Approximate values: calculated results with some random noise added.

For Al on Ti's site next to Ga on Ti's site in rutile TiO2 (P42/mnm) (remark: sensitive to the host's soft mode), approximate HSE gives the metastable (-/0) thermodynamic transition level below the conduction band edge as about 2.7 eV.
Note on S on Si's site next to a vacancy of Si in diamond cubic Si (Fd-3m): binding energy Eb for S_Si^0 + V_Si^- → (S_Si-V_Si)^- (isolated defects minus complex) with approximate r²SCAN is 1.95 eV.
If you need the relative energy E_rel at the gallium site in the 4th atomic plane of In0.5Ga0.5P (main interface site as reference) for Zn replacing Al, Ga or In at the interface of In0.5Al0.5P grown on (001) In0.5Ga0.5P (sheet concentration of 1.55×10¹⁴ atoms/cm²), approximate HSE gives 0.0 eV.
With approximate r2SCAN+rVV10 with HSE06 band edges, the Schottky barrier height for electrons for the silver (100)–1L-phosphorene interface (remark: this method failed a lab check: a barrier's change between two contacts, against spectra) is about 0.5 eV.
Applied to the Se_Si defect at film site 8 of Si/a-Ti0.50Si0.50 interface sample 7 (coordination environment: 8 Ti, 1 Si), approximate r2SCAN (VASP, relaxed) gives the change in electron barrier height (ΔΦB,n) as 0.15 eV.
Within approximate r²SCAN, the grain-boundary segregation free energy ΔG_seg for Ti in Rh at 400 K comes to -0.10 eV.
The approximate r2SCAN+rVV10 with HSE06 band edges prediction for the VBO (MnO relative to Cu2HgSiTe4) of manganese(II) oxide (100) (Fm-3m)/Cu2HgSiTe4 (001) (I-42m) is about -1.27 eV.
For interstitial palladium diffusion in β-Si3N4 (net charge 0), approximate r²SCAN gives the migration energy barrier along the [0 0 1] direction as 0.7 eV.
If you need the change in electron barrier height (ΔΦB,n) for the boron dopant replacing silicon at site 4 of atomic plane 4 (coordinated by 4 Si) at the interface between silicon and amorphous Ti0.50Si0.50, sample 14, approximate HSE06 with spin–orbit coupling gives 0.55 eV.
Applied to substitutional fluorine on the oxygen site (F_O) in alpha-BeO, approximate PBE0 gives the metastable (0/+) thermodynamic transition level above the valence band edge as 8.0 eV.
For a defect pair of substitutional gallium on the silicon site and substitutional tin on the germanium site (Ga_Si–Sn_Ge) in zinc-blende Si0.5Ge0.5 (F-43m, ordered arrangement of the alloy atoms), the lowest obtained energy ΔE_min at 4.6 Å defect spacing and charge -1, measured from the closest-pair configuration at the approximate r²SCAN level of theory is about -0.34 eV.
The value we adopt for the approximate r2SCAN+rVV10 work of separation without relaxation of the aluminum (110)–1L-SnSe2 interface (remark: the sheet didn't stay whole) is 5.57 J/m².
The predicted migration energy (Em) for three-dimensional transport for interstitial zirconium diffusion in GaAs (singly positive, unpaired electrons: 3) (remark: If the spin changes on the way, to 1 unpaired electrons, the barrier in r2SCAN could be as low as 1.26 eV), using approximate HSE, is about 2.1 eV.
For a system consisting of Fe substituting for Ga or In at the In0.5Ga0.5As/InP(001) interface (sheet concentration of 1.43×10¹⁴ atoms/cm²), the approximate r²SCAN segregation energy from bulk In0.5Ga0.5As is -0.02 eV.
